Estimated by a model fitted to DFT

With ML-estimated HSE06, we obtain for a complex of Li occupying one C site and Cl occupying one C site at nearest-neighbour separation in cubic diamond (C) (remark: shallow levels aren't counted) a distance of the +2/+1 level below the conduction band of 4.32 eV.